Approximate values: calculated results with some random noise added.

Density functional theory with approximate HSE puts the migration energy along [1 0 1] for Mn interstitial migration in monoclinic zirconium oxide (P21/c, q = +2, unpaired electrons: 3) (remark: If the spin changes on the way, to 5 unpaired electrons, the barrier in r2SCAN could be as low as 2.84 eV; If the spin changes on the way, to 5 unpaired electrons, the barrier in HSE06 could be as low as 2.46 eV) at about 2.88 eV.
The approximate HSE functional places the Eb for neutral pair from neutral constituents (positive if bound) for a Mg–Lu defect pair (MgHf–LuHf) in baddeleyite-type hafnium dioxide (remark: the host may rearrange around Lu_Hf–Mg_Hf(0)) at about 0.9 eV.
When a N–C defect pair (N_i–C_i) in silicon is treated with approximate HSE, the Eb for EF = Ev + Eg/2 (positive if bound) is 3.73 eV.
According to approximate r2SCAN with HSE06 band edges, the hole barrier height for the LaIr2–β-Ga2O3(100) interface (remark: this method failed its lab check) equals 3.9 eV.
When titanium(0001) deposited on strontium fluoride (111) (fluorite structure) is treated with approximate r2SCAN+rVV10 with HSE06 band edges, the electron barrier height is 2.28 eV.
If you need the energy on the substitutional site in the first atomic layer of Si relative to the main interface site for lead substituted for germanium or silicon at the interface of Si0.5Ge0.5 grown on Si(111) (1.95×10¹⁴ cm⁻²) (remark: the alloy is an ordered stand-in), approximate HSE gives about 0.05 eV.
For the upper bound on the 3D migration barrier for N migration by the vacancy mechanism in HfO2 (Pca21, polar orthorhombic, on O's site, paired with a vacancy of O, charge -1) (remark: The program warned of excitonic_instability at the lowest form or on the highest hop, so an electronic state may not be the lowest; At the highest saddle the closed shell isn't the lowest electronic state; If the spin changes on the way, to 2 unpaired electrons, the barrier in HSE06 could be as low as 3.03 eV), the approximate r²SCAN value is 3.4 eV.
With exchange and correlation described by approximate r²SCAN, the bulk-to-interface segregation energy ΔE_seg (GaP bulk reference) for the O interstitial at the interface between GaP and the Si(001) substrate (0.84×10¹⁴ cm⁻²) is about -1.65 eV.
For the valence-band offset (C minus GeSb2Te4) of Fd-3m C(111) on R-3m GeSb2Te4(0001), approximate r2SCAN+rVV10 with HSE06 band edges yields about -1.25 eV.
The approximate PBE0 number for the trap level Et − Ev (1-/2-) of a Mg–Mg defect pair (MgZr–MgZr) in monoclinic zirconium oxide (remark: the host may rearrange around Mg_Zr–Mg_Zr(-1)) is 2.5 eV.
Q: What is the approximate PBE0 Eb for C_O[2+] + Ca_Hf[2-] -> (C_O-Ca_Hf)[0] (positive if bound) for a Ca–C defect pair (CaHf–CO) in monoclinic hafnium dioxide (P21/c)? A: about 1.54 eV.
System: monolayer calcium iodide stacked on monolayer molybdenum diselenide; functional: approximate r2SCAN+rVV10 with HSE06 band edges; conduction-band offset (CaI2 minus MoSe2): about 1.62 eV.
In approximate HSE, the Eb for p-type limit, EF = Ev (positive if bound) associated with a Ti–Mg defect pair (TiAl–MgAl) in corundum (aluminium oxide) is about 0.26 eV.
As for a Ti-site vacancy (VTi) in rutile titania (P42/mnm) (remark: sensitive to the host's soft mode), the metastable trap depth Ec − Et (1-/2-) with approximate HSE comes out at 2.57 eV.
